Neither calculated nor measured, every value below is a machine-learned model's estimate of what the named method would find. Some random noise has been added.

Using ML-estimated HSE06, we find that the neutral-pair binding energy (positive when the pair is more stable than its separate neutral parts) for a defect pair in Si (Fd-3m) with Pd at a site normally held by Si next to the Li_i defect is 1.7 eV.
For Te at a site normally held by Ge paired with the Fe_Ge substitutional defect at nearest-neighbour distance in Ge (remark: all defects neutral), the ML-estimated HSE06 pair binding energy is about 1.8 eV.
For reference, the ML-estimated HSE06 defect-defect binding energy for the Co interstitial in the first coordination shell of vanadium occupying one Si site in Si (remark: all defects neutral) is about 1.37 eV.
Estimated pairing energy (isolated neutral defects minus neutral pair, positive if bound) for SiGe, ordered as zinc blende (the real alloy is random) containing Al on the Ge sublattice and the Zr_i defect as nearest neighbours (ML-estimated HSE06): 1.7 eV.
The predicted incremental binding energy (separate cluster and interstitial minus the combined complex, all neutral) for a dopant-vacancy complex of composition C3V in Si with a single Ru interstitial attached, using ML-estimated HSE06, is about 2.45 eV.
[ML-estimated HSE06] The neutral-interstitial binding energy for the complex formed when interstitial C joins the N2V cluster in germanium is 3.4 eV.
For the pair binding energy for La substituting for Si directly beside a single Pd atom replacing Si in SiGe, ordered as zinc blende (the real alloy is random) (remark: all defects neutral), the ML-estimated HSE06 value is 1.43 eV.
